## Mg4CdGaGe2Rh8 (P6/mmm, hexagonal)
ML-r2SCAN results
elastic shear modulus: 70 GPa